1. PdGe/Ga2AsP(001) stack: ML-r²SCAN with HSE06 band edges (remark: this method failed a lab check) n-type SBH 1.2 eV
2. BiSnSbO6 (P-31c), Nb_Sn center: ML-DFT-HSE06 (remark: further charges may be stable) E(0/1-) - E_VBM 3.2 eV